Estimates, from a fitted model

# ML-estimated thermal conductivity κ [W/mK]; ML-estimated highest phonon frequency [cm⁻¹]; ML-estimated volume per atom [Å³/atom]; ML-estimated hardness [gigapascals]; ML-estimated modulus of compression [GPa]
BeSiAs2: 63, 553, 18.75, 10, 87
As4 Eu2 Mo1 P2 Zn4: 1.9, 346, 21.2, 4.6, 67
Ir1 K2 Se3: 1.6, 236, 26.6, 1.5, 33.0
O6 Sb1 Tl9: 0.79, 481, 22.1, 1.3, 25.4
Bi1 Li3 S4: 2.2, 422, 21.3, 1.6, 31.0
Nb3Al2N7: 6.8, 866, 10.62, 17, 240
Cr1 Sn1 Te3: 1.2, 249, 28.8, 1.8, 33.2
Y2BiIn2Se6 (Cc): 0.63, 224, 27.3, 2.1, 40.2
Pr3GaBr3: 5.8, 197, 30.9, 2.1, 41.6
Er2 Mg1 Si2: 17, 351, 20.9, 6.5, 84
Ge1 Ir7: 16, 236, 14.25, 6.0, 333
Zr0.97Y0.03O1.926: 5.5, 733, 11.47, 11, 181
Ba1 Se4 Sm2: 1.2, 197, 29.1, 2.4, 53
Bi1 O6 Sb1 (#225): 6.8, 814, 13.57, 6.6, 100
Mg1.48Tm0.001Mo0.519O4: 3.3, 981, 13.27, 5.4, 69
Nb0.96Mo0.04NiSn: 4.4, 267, 17.25, 5.9, 150
Ag9 Bi1 Te6: 0.23, 167, 25.1, 0.73, 46.8
Rb1 Se1 (#140): 0.9, 221, 39.6, 0.67, 16.0
La1 Nb1 Pd3: 18, 226, 18.22, 3.7, 130
As3 H5 Li2 O14 Sb2: 1.6, 1927, 11.46, 3.0, 39.6
As7 La2 Ni12: 5.0, 283, 14.36, 6.2, 143
RbCo0.15Mn0.85O4: 1.4, 941, 17.36, 1.7, 20.6
AgTmSe1.94S0.06: 0.67, 225, 24.0, 1.6, 58
Bi2SeS2: 1.0, 238, 26.5, 1.2, 43.2